Estimated by a model fitted to DFT

Compound  Method  Remark  Work of separation [J m⁻²]
cubic SrPd2 (100) covered by tetragonal ZrS (001)  ML-r2SCAN+rVV10  -  1.4
orthorhombic BaBr2 (001) covered by trigonal Sb2Te (0001)  ML-r2SCAN+rVV10  this method failed a lab check: work of separation  0.2
cubic RuGe (110) covered by SiO2 (100) (P41212)  ML-r2SCAN+rVV10  -  2
P6/mmm YCu5(10-10) on P6/mmm AlB2(0001)  ML-r2SCAN+rVV10  -  3.5
cubic La2Zr2O7 (110) covered by cubic SnTe (110)  ML-r2SCAN+rVV10  -  0.5
Pt (111)/YAlO3 (001)  ML-r2SCAN+rVV10  this method failed a lab check: a work of adhesion's change between two substrates  1.5
Pm-3m PaIr3(100) on P4/nmm SrHBr(001)  ML-r2SCAN+rVV10  this method failed a lab check: work of separation  0.9
I41/amd YSi2(101) on Fm-3m HgPo(100)  ML-r2SCAN+rVV10  -  1.4
cubic ErMg (100) covered by orthorhombic Ni3B (011)  ML-r2SCAN+rVV10  -  4
rhombohedral LaAlO3 (11-20) covered by cubic TmNiSb (110)  ML-r2SCAN+rVV10  -  1.5
cubic TaC (100) covered by tetragonal FePt (100)  ML-r2SCAN+rVV10  -  3.3
Imma BaAg2(011) on Fm-3m TiC(100)  ML-r2SCAN+rVV10  -  1.3